Properties predicted by machine learning for materials that may not exist

Compound	Symmetry	System	Functional	Energy to exchange two nearby atoms [eV]
Mg2SbN3	Cmc21	N and Sb on each other's sites, charge: 0	ML-r²SCAN	5.72
GaTaO4	P2/c, No. 13	single Ga ↔ Ta site swap, charge: 0	ML-r²SCAN	1.09